These calculated values have been blurred a little, so none is exact

When one Mg atom in place of a host Hf atom in the first coordination shell of the Ba-on-Hf substitution in monoclinic HfO2 is calculated with approximate HSE06 (remark: the host may rearrange around Ba_Hf–Mg_Hf(0); the host may rearrange around Ba_Hf(+1); a lower state of Ba_Hf(+1) may be missing; the host may rearrange around Mg_Hf(+2)), the binding energy evaluated at the host's own trapped hole's level is 0.18 eV.

When the Si_C-O_i complex in 4H-SiC in P63mc is calculated with approximate HSE06, the binding energy (positive if they attract) (Si_C(0) + O_i(-2) → Si_C–O_i(-2)) is 0.29 eV.

When Hf migration by the interstitial mechanism in Al2O3 in C2/m (θ-phase, charge +2) is calculated with approximate HSE06 (remark: r2SCAN's barrier changed by +0.30 eV from the smaller supercell to the larger, so it may not be converged in the cell's size), the migration enthalpy (along [0 1 0]) is 2.57 eV.

When Pd substituting for Si in diamond cubic Si is calculated with approximate HSE06, the 0/-1 ionization level above the VBM is 1.22 eV.